Hf3Fe–a-ZrO2 interface by ML-r2SCAN (remark: a learned potential made the glass; this method failed a lab check) -> effective work function 3.68 eV